Within ML-r2SCAN+rVV10, Ccce AuSn4(010) on top of Pm-3m NbO(100) (remark: this method failed a lab check) is found to have an ideal work of separation of 2.44 J m⁻².
Im-3m Na(100) on top of I4/mmm Sr4As2O(001) was studied in ML-r2SCAN+rVV10 (remark: this method failed a lab check), where its ideal work of separation equals 0.46 J m⁻².
Within ML-r2SCAN+rVV10, Fddd TiGe2(111) on top of Ia-3 Y2O3(110) (remark: this method failed a lab check) is found to have an ideal work of separation of 1.03 J m⁻².
Within ML-r2SCAN+rVV10, Fd-3m Bi2Ru2O7(111) on F-43m AlSb(110) (remark: this method failed a lab check) is found to have an ideal work of separation of 1.73 J m⁻².
Within ML-r2SCAN+rVV10, Pnma SrSnO3(010) on top of I4/mmm CsPtCl3(001) (remark: this method failed a lab check) is found to have an ideal work of separation of 0.49 J m⁻².
Within ML-r2SCAN+rVV10, Fm-3m Ag(111) on top of Pm-3n V3Si(111) (remark: this method failed a lab check) is found to have an ideal work of separation of 2.74 J m⁻².
Fm-3m Au(110) on top of I-42m Ag2BaGeS4(100) was studied in ML-r2SCAN+rVV10 (remark: this method failed a lab check), where its ideal work of separation equals 0.99 J m⁻².
Fm-3m HfO2(110) on top of P-3m1 Sm2O2S(01-11) was studied in ML-r2SCAN+rVV10 (remark: this method failed a lab check), where its ideal work of separation equals 1.65 J m⁻².
Within ML-r2SCAN+rVV10, Pnma TlF3(010) on top of P63/mmc Er(0001) (remark: this method failed a lab check) is found to have an ideal work of separation of 6.02 J m⁻².
Within ML-r2SCAN+rVV10, Pm-3m TiIr3(100) on top of F-43m LiAlSi(110) (remark: this method failed a lab check) is found to have an ideal work of separation of 4.27 J m⁻².
Within ML-r2SCAN+rVV10, P-6m2 MoP(0001) on top of R-3m RbSmSe2(0001) (remark: this method failed a lab check) is found to have an ideal work of separation of 0.37 J m⁻².
Within ML-r2SCAN+rVV10, Fm-3m Au(111) on top of I-42m Cu2HgGeS4(001) (remark: this method failed a lab check) is found to have an ideal work of separation of 0.90 J m⁻².
R-3m CdCl2(0001) on top of C2/c Y2SiO5(20-1) was studied in ML-r2SCAN+rVV10 (remark: this method failed a lab check), where its ideal work of separation equals 0.32 J m⁻².
Within ML-r2SCAN+rVV10, I4/mcm W2B(101) on top of Im-3m Mo(110), lattice match 3 (remark: this method failed a lab check) is found to have an ideal work of separation of 5.63 J m⁻².
Fd-3m La2Hf2O7(110) on P3121 GeO2(10-10) was studied in ML-r2SCAN+rVV10 (remark: this method failed a lab check), where its ideal work of separation equals 1.65 J m⁻².
Within ML-r2SCAN+rVV10, Pnma MoO3(100) on top of P4/nmm LaOF(100) (remark: this method failed a lab check) is found to have an ideal work of separation of 0.42 J m⁻².
Within ML-r2SCAN+rVV10, Ibam Ba2ZnAs2(110) on top of Pm-3m LaAlO3(110) (remark: this method failed a lab check) is found to have an ideal work of separation of 0.64 J m⁻².
Within ML-r2SCAN+rVV10, Cmce Bi2TeO6(010) on Cmc21 SrBi2Ta2O9(100) (remark: this method failed a lab check) is found to have an ideal work of separation of 2.11 J m⁻².
Within ML-r2SCAN+rVV10, Fm-3m Ag(111) on Pnma Ca2Sn(001) (remark: this method failed a lab check) is found to have an ideal work of separation of 1.43 J m⁻².
Within ML-r2SCAN+rVV10, Pmmn Ag3Sn(100) on Pm-3m BaZrO3(100) (remark: this method failed a lab check) is found to have an ideal work of separation of 0.83 J m⁻².
Fm-3m NaCl(100) on top of P6/mmm ZrB2(10-11) was studied in ML-r2SCAN+rVV10 (remark: this method failed a lab check), where its ideal work of separation equals 0.50 J m⁻².
Within ML-r2SCAN+rVV10, R-3m KYS2(0001) on R-3m CuInO2(01-12) (remark: this method failed a lab check) is found to have an ideal work of separation of 0.34 J m⁻².
Im-3 IrAs3(100) on top of Fm-3m LiI(100) was studied in ML-r2SCAN+rVV10 (remark: this method failed a lab check), where its ideal work of separation equals 0.36 J m⁻².
Pm-3m FeCo(110) on top of Pm-3m BaSnO3(100) was studied in ML-r2SCAN+rVV10 (remark: this method failed a lab check), where its ideal work of separation equals 2.18 J m⁻².
Within ML-r2SCAN+rVV10, P4/nmm ThOS(001) on top of Amm2 KNbO3(100), lattice match 3 (remark: this method failed a lab check) is found to have an ideal work of separation of 0.36 J m⁻².
F-43m ZnTe(100) on top of Fd-3m CoCr2O4(100) was studied in ML-r2SCAN+rVV10 (remark: this method failed a lab check), where its ideal work of separation equals 1.41 J m⁻².
Within ML-r2SCAN+rVV10, P63/mmc Zr3Al3C5(0001) on top of Pnma SrY2O4(100) (remark: this method failed a lab check) is found to have an ideal work of separation of 1.23 J m⁻².
Cc Cu2SiS3(010) on Fm-3m HoAs(100), fit 2 was studied in ML-r2SCAN+rVV10 (remark: this method failed a lab check), where its ideal work of separation equals 0.69 J m⁻².
Fddd BaAu2P4(001) on top of C2/m Ga2O3(100) was studied in ML-r2SCAN+rVV10 (remark: this method failed a lab check), where its ideal work of separation equals 0.52 J m⁻².
Within ML-r2SCAN+rVV10, Cmce P(010) on top of R-3c RhF3(10-14) (remark: this method failed a lab check) is found to have an ideal work of separation of 1.71 J m⁻².
Within ML-r2SCAN+rVV10, Pnnm PtGe2(101) on top of F-43m GaSb(100), lattice match 2 (remark: this method failed a lab check) is found to have an ideal work of separation of 1.51 J m⁻².
Pnma IrGe(101) on Pnma Co2Si(001) was studied in ML-r2SCAN+rVV10 (remark: this method failed a lab check), where its ideal work of separation equals 3.69 J m⁻².